Regarding KLaSi0.6Sn0.4S4, its ML-estimated band-gap energy is 3.07 eV.

The ML-estimated bandgap of K2Sn2IBr5 takes the value 3.59 eV.

Table 1. Selected properties of Li2Cu3(SeO3)4. ML-estimated energy gap: 2.7 electron volts

fwiw the ML-estimated band-gap energy of Cu0.6Mn2.4Ta2O8 is 2.41 eV